Output of a DFT surrogate for possibly hypothetical materials (not simulated directly)

Crystal & Symmetry & Theory & Remark & Predicted VBM–CBM gap [eV] \\
\hline
Co$_3$ScSi$_3$ & Cmcm, orthorhombic & ML-hybrid DFT (HSE06) & - & 0.0 \\
AtBa$_2$FO & C2/m, monoclinic & ML-DD-RSH-CAM with spin-orbit coupling & - & 5.1 \\
CaTe$_4$Tm$_2$ & P2/m, monoclinic & ML-hybrid DFT (HSE06) & 4f levels left out & 1.2 \\
AlLaS$_6$Si$_2$ & R3, rhombohedral & ML-hybrid DFT (HSE06) & - & 2.8 \\
P2H26C8N4O13 & P1 & ML-hybrid DFT (HSE06) & - & 5.9 \\
SrMg2Zn2CdN4 & P-4m2 & ML-G0W0 with spin-orbit coupling & - & 1.6 \\
Na$_7$O$_6$P & Pna2$_1$, orthorhombic & ML-DD-RSH-CAM with spin-orbit coupling & - & 6.6 \\
CaGeN$_3$NaSr & C2/c, monoclinic & ML-hybrid DFT (HSE06) & - & 2.9 \\
CaMgMnNiO$_4$ & I$\bar{4}$m2, tetragonal & ML-hybrid DFT (HSE06) & - & 3.0 \\
Cd$_2$O$_4$Pb & Pnn2, orthorhombic & ML-GW (G₀W₀@r2SCAN) & - & 1.0 \\
Ho$_2$GeO$_5$ & C2/c & ML-GW (G₀W₀@r2SCAN) & 4f levels left out & 6.6 \\
H$_2$Pa$_2$S$_2$Se & R$\bar{3}$m, rhombohedral & ML-hybrid DFT (HSE06) & - & 0.7 \\
Al$_2$H$_4$InC$_2$P$_2$O$_8$(PO$_4$) & P$\bar{1}$, triclinic & ML-hybrid DFT (HSE06) & - & 5.9 \\
Am$_3$InN$_4$ & Cmmm, orthorhombic & ML-hybrid DFT (HSE06) & - & 0.0 \\
OsGe7Se16 & P1 & ML-hybrid DFT (HSE06) & - & 1.3 \\
Ra3Ti2O7 & Cmc21 & ML-PBE0 & - & 4.6 \\